# ML estimates for real and hypothetical materials (not simulated directly)

an ML model of a learned potential run on amorphous Si0.63Al0.21Y0.16O1.61N0.14 finished: density = 2.9 g/cm³
an ML model of a learned potential run on amorphous SiO2–Al2O3–TiO2 (94.8 mol% SiO2, 3.1 mol% Al2O3, 2.1 mol% TiO2) finished: density = 2.2 g/cm³